NaNbO3 in C2/c by ML-DFT-r2SCAN → effective mass of holes in the c direction 3.9 mₑ
hexagonal HfCo₆Sn₆ in P6/mmm, #191 by ML-DFT-r2SCAN → elastic stiffness constant C12 75 GPa
orthorhombic Ca₂Cu₃GePd₂ in Cmcm, #63 by ML-DFT-r2SCAN → Im ε_inter at ħω = 1.25 eV 24.7
rhombohedral ordered Rb₀.₅K₀.₅GaCl₄ in R-3, #148 by ML-DFT-HSE06 → predicted minimum direct band gap 6.20 eV
orthorhombic Ca₂Al₁₀Pd₄Ru₃Au in Pmmm, #47 by ML-DFT-r2SCAN → electronic density of states at the Fermi level N(EF) 0.305 per eV per atom
Ca2MnWO6 in C2/m by ML-r²SCAN+U shifted to the HSE06 gap → direct absorption onset at α = 1 μm⁻¹ 3.03 eV
Zr2ON2 in I4/mmm, at 300 K by ML-DFT-r2SCAN → κ_lat (grain size 100 nm) 13.2 W/(m K)
Mg10Mn5V2SnS6 in F222 by ML-r²SCAN+rVV10 → ε1 at 633 nm 4.2